1. Al host with Ir solute at T = 650 K: ML-r2SCAN meta-GGA free energy change per solute atom on segregation from the bulk to grain boundaries -0.63 eV
2. Au host with In solute at T = 900 K: ML-r2SCAN meta-GGA free energy change per solute atom on segregation from the bulk to grain boundaries -0.24 eV
3. Al host with Zr solute at T = 700 K: ML-r2SCAN meta-GGA free energy change per solute atom on segregation from the bulk to grain boundaries -0.43 eV
4. Mo host with B solute at T = 650 K: ML-r2SCAN meta-GGA free energy change per solute atom on segregation from the bulk to grain boundaries -2.94 eV